Predictions of a model fitted to DFT for real and hypothetical materials (not first-principles results)

non-crystalline Se0.77Sb0.15Te0.08 was studied in ML-r2SCAN+D3 (remark: a learned potential made the glass), where its ΔE_form equals 0.01 eV/atom.